Surrogate-model predictions

| compound | space group | case | method | remark | result |
|---|---|---|---|---|---|
| wurtzite AlN | P63mc | Li on Al's site next to interstitial Mn | estimated HSE06 | shallow levels aren't counted | (0/-1) level relative to the valence band maximum 3.36 eV |
| 4H-CSi | - | K(C)–Sc(Si) | estimated HSE06 | shallow levels aren't counted | (+1/0) level relative to the valence band maximum 1.24 eV |
| fluorite-type CaF2 | - | gallium diffusing interstitially, charge state +3 | surrogate r2SCAN | - | migration barrier 1.89 eV |
| zinc-blende Si0.5Ge0.5 | - | defect pair of oxygen substituting for germanium and the vanadium interstitial, atomically ordered alloy | ML-predicted HSE06 | - | Eb (positive means attraction) for O(Ge)⁻¹ + vanadium(i)⁰ → (O(Ge)-vanadium(i))⁻¹ 2.23 eV |
| zircon-type HfO4Si | - | manganese diffusing interstitially, charge state +2 | ML-estimated HSE06 | - | migration barrier 0.48 eV |
| HfO2 | Pca2_1 | Fe(Hf)–Sn(Hf) | ML-estimated HSE06 | - | Eb (positive means attraction) for neutral defects 0.09 eV |
| monoclinic Ga2O3 | - | Sc(Ga)–V(Ga) | ML-estimated HSE06 | - | Eb (positive means attraction) for Sc(Ga)⁰ + V(Ga)⁻¹ → (Sc(Ga)-V(Ga))⁻¹ 0.07 eV |
| monoclinic ZrO2 | P21/c | vacancy of Zr next to interstitial Na | ML-predicted HSE06 | - | Eb (positive means attraction) for neutral defects 5.2 eV |
| bixbyite In2O3 | Ia-3 | interstitial Cu next to interstitial Li | estimated HSE06 | - | Eb (positive means attraction) for Cu(i)⁺² + Li(i)⁺¹ → (Cu(i)-Li(i))⁺³ -0.53 eV |
| GaInO4Zn | P2/m | Ca(Zn)–Zn(i), atomically ordered alloy | ML-estimated HSE06 | - | Eb (positive means attraction) for Ca(Zn)⁰ + Zn(i)⁺³ → (Ca(Zn)-Zn(i))⁺³ 0.3 eV |
| sinoite (N2OSi2) | - | F(O)–La(Si) | ML-HSE06 | shallow levels aren't counted | (0/-2) level relative to the valence band maximum 4.82 eV |
| wurtzite BeO | P6_3mc | B(Be)–C(Be) | ML-predicted HSE06 | shallow levels aren't counted | (+3/+1) level relative to the valence band maximum 4.21 eV |
| zinc-blende SZn | - | hafnium diffusing interstitially, charge state +2 | estimated HSE06 | - | migration barrier 1.42 eV |
| HfZrO4 | Pc | Al on Zr's site next to interstitial Hf, an ordered alloy | ML-HSE06 | - | Eb (positive means attraction) for neutral defects 4.56 eV |
| wurtzite GaN | P63mc | Ba on Ga's site next to Nb on Ga's site | ML-estimated HSE06 | shallow levels aren't counted | (+1/0) level relative to the valence band maximum 2.64 eV |
| diamond cubic Si | - | Ag(Si)–Sb(Si) | ML-HSE06 | - | Eb (positive means attraction) for Ag(Si)⁻¹ + Sb(Si)⁺¹ → (Ag(Si)-Sb(Si))⁰ 0.76 eV |
| alpha-Al2O3 | R-3c | Ga(Al)–W(Al) | ML-estimated HSE06 | - | Eb (positive means attraction) for Ga(Al)⁰ + W(Al)⁻² → (Ga(Al)-W(Al))⁻² 0.29 eV |
| diamond (C) | - | B(C)–H(i) | ML-HSE06 | - | Eb (positive means attraction) for B(C)⁻¹ + H(i)⁰ → (B(C)-H(i))⁻¹ -0.21 eV |
| tetragonal OSn | - | germanium diffusing interstitially, charge state +2 | surrogate HSE06 | - | migration barrier 1.01 eV |
| rhombohedral AlLaO3 | - | platinum diffusing interstitially, charge state 0 | ML-estimated r2SCAN | - | migration barrier 1.33 eV |
| α-quartz GeO2 | P3121 | P on Ge's site next to interstitial C | estimated HSE06 | - | Eb (positive means attraction) for neutral defects 2.25 eV |
| 2H-Se2W | - | Ti(W)–Zr(W) | ML-predicted HSE06 | shallow levels aren't counted | (-2/-3) level relative to the valence band maximum 1.2 eV |
| rock-salt MgO | - | Al(Mg)–Ti(Mg) | surrogate HSE06 | - | Eb (positive means attraction) for Al(Mg)⁺¹ + Ti(Mg)⁺² → (Al(Mg)-Ti(Mg))⁺³ -0.72 eV |
| alpha-quartz SiO2 | P3221 | C on O's site next to O on Si's site | estimated HSE06 | - | Eb (positive means attraction) for neutral defects 4.8 eV |
| hexagonal La2O3 | - | C(O)–P(La) | ML-HSE06 | shallow levels aren't counted | (-2/-4) level relative to the valence band maximum 4.82 eV |